## AgCd₂GaS₄(110)/CdZnTe₂(100) [zincblende (110)] heterojunction
ML-r²SCAN+rVV10 with HSE06 band edges results
band offset VBM(AgCd₂GaS₄) − VBM(CdZnTe₂): -1.0 eV

## ZnSnSb₂(101)/BaMg₂Bi₂(0001) heterojunction
ML-r²SCAN+rVV10 with HSE06 band edges results
band offset VBM(ZnSnSb₂) − VBM(BaMg₂Bi₂): -0.1 eV

## KCl(100)/ZnSnP₂(100) heterojunction
ML-r²SCAN+rVV10 with HSE06 band edges results
band offset VBM(KCl) − VBM(ZnSnP₂): -2.0 eV

## BaZrO₃(100)/BAs(100) heterojunction
ML-r²SCAN+rVV10 with HSE06 band edges results
band offset VBM(BaZrO₃) − VBM(BAs): -3.4 eV